W$_{3}$FeCeO$_{12}$ (P$\bar{1}$) by ML-r2SCAN+U and HSE06 -> total (electronic + ionic) dielectric constant 11
GeOF$_{2}$ (Immm) by ML-r2SCAN+rVV10 -> m$_{h}$* 2.4 mₑ
ZnP$_{2}$ (P2$_{1}$/c), P-site S (S$_{\mathrm{P}}$) by an ML model of the study of a defect (r2SCAN, against HSE06's band edges) (remark: further charges may be stable) -> formation energy of the defect with the Fermi level at mid-gap, under growth conditions that favour it 1.7 eV
(20$\bar{1}$) PaNi$_{2}$Cs$_{2}$S$_{4}$ surface (C2/m) by ML-r²SCAN -> surface energy per unit area 0.3 J/m²
(Al,Ge)O$_{x}$-inserted amorphous SiO$_{2}$/HfO$_{2}$ (inserted cations: 75% Al, 25% Ge) by ML-r²SCAN (remark: a learned potential made the glass; this method failed a lab check; the HfO2 is largely crystalline) -> Vth change 0.18 V
BaLi$_{2}$GeO$_{4}$ (I$\bar{4}$2m) by ML-r²SCAN -> estimated VBM–CBM gap 4.8 eV
bilayer NbS2Br2 by ML-r2SCAN+rVV10 (remark: this method failed a lab check) -> W$_{sep}$ 0.22 J/m²
Mg$_{5}$K$_{2}$B$_{4}$N$_{8}$ (C2/c), neutral vacancy on the N sublattice (V$_{\mathrm{N}}$), N-rich by ML-r²SCAN -> energy of formation 4.3 eV
Y5PtHf4 (I4/m), (110) surface by ML-r2SCAN+rVV10 -> work function φ 3.1 eV
Rb4SnCa (F-43m) by ML-r²SCAN -> E$_{form}$ -0.1 eV/atom
SnCuNiSc (F$\bar{4}$3m) by ML-HSE06 -> estimated VBM–CBM gap 0.0 eV
(001) F$_{4}$AlSi surface (Pnma) by ML-r²SCAN -> surface energy per unit area 0.2 J/m²
monolayer ZrSe3 on Cu(111) by ML-r2SCAN+rVV10 -> work of separation without relaxation 1.5 J/m²
IrNi$_{12}$Co$_{6}$Ga$_{4}$ (P4mm) by ML-r²SCAN -> bare plasma frequency ω$_{pl}$ 4.2 eV
C6H11N3O6 (P-1), C migration by the vacancy mechanism, charge: 2, path: the easiest by ML-HSE06 on a learned potential's paths -> E$_{mig}$ 1.1 eV
cubic Sr$_{3}$SnO(110)/monoclinic ZrTe$_{3}$(001) interface by ML-r2SCAN+rVV10 (remark: this method failed a lab check) -> ideal work of separation 1.1 J/m²
glassy Mo$_{64}$Si$_{14}$Ta$_{22}$ by ML-r²SCAN (remark: a learned potential made the glass) -> ρ 10.8 g/cc
Rb2UNp2S6 (C2/m) by ML-r2SCAN+rVV10 -> electron band mass 2.5 mₑ
MnLi$_{17}$N$_{6}$ (I4/mmm) by ML-r2SCAN+rVV10 -> estimated VBM–CBM gap 0.0 eV
BiZrSb$_{3}$Te$_{5}$ (P$\bar{3}$m1) by ML-r2SCAN+U+rVV10 -> incompressibility 33 GPa
Al$_{3}$AgAs$_{2}$Se$_{2}$ (P$\bar{4}$m2), Se on the Al site (Se$_{\mathrm{Al}}$) by ML-r2SCAN with HSE06 band edges (remark: further charges may be stable) -> donor level (0/+) above E$_{v}$ 0.7 eV
NiSi$_{2}$(111)/1L-SnSe by ML-r2SCAN+rVV10 -> work of separation without relaxation 1.0 J/m²
TaSnGaO$_{6}$ (P2$_{1}$/c) by ML-r2SCAN+rVV10 -> estimated VBM–CBM gap 3.4 eV
C$_{6}$H$_{14}$O (C2/m) by ML-r²SCAN -> m$_{h}$* 8 mₑ
In$_{4}$Se$_{3}$S$_{3}$ (I4$_{1}$md) by ML-r2SCAN and r2SCAN+rVV10 -> total (electronic + ionic) dielectric constant 9
SrCuSb2O5 (P-31m) by ML-r²SCAN (remark: without LO-TO splitting) -> ω$_{max}$(Γ) 703 cm^-1
Ca7Si8RuBr8 (Pmmm) by ML-PBEsol -> incompressibility 36 GPa
(103) Pt$_{2}$ZrBa$_{2}$ surface (Immm) by ML-r²SCAN -> work function φ 2.5 eV
Rb$_{3}$AsO$_{4}$ (Pnma) by ML-r²SCAN (remark: without LO-TO splitting) -> ω$_{max}$(Γ) 825 cm^-1
LuSc4Ag8 (I4/mmm) by ML-r²SCAN -> estimated VBM–CBM gap 0.0 eV
Ac3OAsSe2 (C2/m), (010) surface, from the bulk band edges by ML-HSE06 -> VBM depth below vacuum 4.1 eV
InRb$_{2}$Te$_{2}$ (P2$_{1}$/c), single In ↔ Rb site swap, charge: 0 by ML-r2SCAN+rVV10 -> E$_{f}$ (close antisite pair) 1.5 eV